Machine-learning estimates, not calculations

At the ML-predicted HSE06 level, Se on S's site next to interstitial Li in zinc-blende ZnS shows a binding energy (positive if they attract) (Fermi level at the valence band's top) of -0.09 eV.
According to surrogate HSE06, P-site Te with an adjacent P vacancy [+2] in GaP (zinc-blende) has a rate-limiting migration barrier of 3.01 eV.
According to estimated HSE06, Ni_Hf with a neighbouring V_Hf in charge state +2 in HfO2 (polar orthorhombic) has a rate-limiting migration barrier of 3.13 eV.
According to estimated HSE06, a Ga_Al substitution paired with Li substituting for Al in α-Al2O3 (remark: shallow levels aren't counted) has a ε(+2/+1) − E_V of 0.16 eV.
According to ML-predicted HSE06, a Nb_Al substitution next to an O atom occupying a N site in wurtzite AlN (P63mc) (remark: shallow levels aren't counted) has a 0/-1 charge-state transition energy above the VBM of 4.58 eV.
At the ML-estimated HSE06 level, Li at a site normally held by Mg as a nearest neighbour of a single Ni interstitial in rock-salt MgO (remark: shallow levels aren't counted) shows a ε(+1/0) above the valence band maximum of 2.78 eV.
According to estimated HSE06, the F_N-Ge_B complex in hexagonal BN has a E_B (neutral) of 3.36 eV.
According to ML-estimated HSE06, a complex of a fluorine atom occupying a carbon site and a zinc atom occupying a silicon site in 4H-SiC has a binding energy of the pair in charge state -1 of 2.47 eV.
According to estimated HSE06, substitutional F on the As sublattice paired with Y in place of one Ga atom in zinc-blende GaAs has a binding energy, neutral complex from neutral partners of 1.17 eV.
At the estimated HSE06 level, S on O's site next to Sr on La's site in rhombohedral LaAlO3 (R-3c) shows a binding energy of the complex formed via S_O(+2) + Sr_La(-1) → S_O–Sr_La(+1) of 0.46 eV.
According to ML-HSE06, an Al atom occupying a Si site paired with Br replacing a Si atom in SiGe, ordered as zinc blende (the real alloy is random) (remark: shallow levels aren't counted) has a E(0/-1) − E_VBM of 1.03 eV.
According to ML-HSE06, Ga in interstitial configuration in the +3 charge state in zinc-blende ZnSe has an energy barrier for diffusion (excluding formation) of 1.26 eV.